Estimates from a network trained on simulations for possibly hypothetical materials (not first-principles results).

Calculations on the TiAl (101)–B-terminated aluminium diboride-type ZrB2 (0001) interface with ML-r²SCAN+rVV10 (remark: this method failed a lab check) yield a work of separation (WoS) of 5.5 J m⁻².

Calculations on the AgMg (110)–rock salt-type CaO (001) interface with ML-r²SCAN+rVV10 (remark: this method failed a lab check) yield a work of separation (WoS) of 0.7 J m⁻².

With ML-r²SCAN+rVV10, we obtain for the Ir (111)–ζ-Fe2N-type Mo2C (101) interface (remark: this method failed a lab check) a work of separation (WoS) of 4.5 J m⁻².

With ML-r²SCAN+rVV10, we obtain for the Rh (001)–Sn-terminated orthorhombic perovskite-type CaSnO3 (010) interface (remark: this method failed a lab check) a work of separation (WoS) of 2.3 J m⁻².

With ML-r²SCAN+rVV10, we obtain for Pd(001) on TiSi2(010) (C54 structure) (remark: this method failed a lab check) a work of separation (WoS) of 4.5 J m⁻².

With ML-r²SCAN+rVV10, we obtain for the CuPd (110)–S-terminated 211 MAX-type Ti2SC (0001) interface (remark: this method failed a lab check) a work of separation (WoS) of 2.1 J m⁻².

Calculations on the Li (110)–TiSi2 (001) (C54 type) interface with ML-r²SCAN+rVV10 (remark: this method failed a lab check) yield a work of separation (WoS) of 1.9 J m⁻².

With ML-r²SCAN+rVV10, we obtain for the Pb (001)–rock salt-type NbN (001) interface (remark: this method failed a lab check) a work of separation (WoS) of 1.0 J m⁻².

With ML-r²SCAN+rVV10, we obtain for the TiN (001)–wolframite-type MgWO4 (010) interface (remark: this method failed a lab check) a work of separation (WoS) of 0.8 J m⁻².

With ML-r²SCAN+rVV10, we obtain for the Cr (110)–orthorhombic perovskite-type SrHfO3 (001) interface (remark: this method failed a lab check) a work of separation (WoS) of 2.1 J m⁻².

With ML-r²SCAN+rVV10, we obtain for Tl(0001) on O-ended PdCoO2(0001) (delafossite structure) (remark: this method failed a lab check) a work of separation (WoS) of 2.1 J m⁻².

Calculations on the Sn (100)–rock salt-type KCl (110) interface with ML-r²SCAN+rVV10 (remark: this method failed a lab check) yield a work of separation (WoS) of 0.3 J m⁻².

With ML-r²SCAN+rVV10, we obtain for the Al3Sc (111)–B-terminated aluminium diboride-type MgB2 (0001) interface (remark: this method failed a lab check) a work of separation (WoS) of 4.1 J m⁻².

Calculations on Mo(110) on B-ended TiB2(0001) (aluminium diboride structure) with ML-r²SCAN+rVV10 (remark: this method failed a lab check) yield a work of separation (WoS) of 6.2 J m⁻².

Calculations on Pd(111) on Ta2B(101) (CuAl2 structure) with ML-r²SCAN+rVV10 (remark: this method failed a lab check) yield a work of separation (WoS) of 5.0 J m⁻².

Calculations on the Sc (0001)–rock salt-type MgO (110) interface with ML-r²SCAN+rVV10 (remark: this method failed a lab check) yield a work of separation (WoS) of 2.5 J m⁻².

Calculations on Ca(111) on Mo-ended MoC(0001) (tungsten carbide structure) with ML-r²SCAN+rVV10 (remark: this method failed a lab check) yield a work of separation (WoS) of 2.1 J m⁻².

With ML-r²SCAN+rVV10, we obtain for CuPd(110) on ZrC(110) (rock salt structure) (remark: this method failed a lab check) a work of separation (WoS) of 3.8 J m⁻².

Calculations on Mg(0001) on In2O3(0001) (corundum structure) with ML-r²SCAN+rVV10 (remark: this method failed a lab check) yield a work of separation (WoS) of 2.2 J m⁻².

With ML-r²SCAN+rVV10, we obtain for the Sb (0001)–thortveitite-type Y2Si2O7 (111) interface (remark: this method failed a lab check) a work of separation (WoS) of 0.3 J m⁻².

With ML-r²SCAN+rVV10, we obtain for the Tl (0001)–ThH2-type Pt2Si (112) interface (remark: this method failed a lab check) a work of separation (WoS) of 1.7 J m⁻².

With ML-r²SCAN+rVV10, we obtain for the Cr (110)–Co2Si-type Ni2Si (210) interface (remark: this method failed a lab check) a work of separation (WoS) of 4.2 J m⁻².

Calculations on the Ni (111)–cubic perovskite-type SrMoO3 (110) interface with ML-r²SCAN+rVV10 (remark: this method failed a lab check) yield a work of separation (WoS) of 2.1 J m⁻².

Calculations on the Ru (0001)–Ti-terminated 211 MAX-type Ti2AlN (0001) interface with ML-r²SCAN+rVV10 (remark: this method failed a lab check) yield a work of separation (WoS) of 6.1 J m⁻².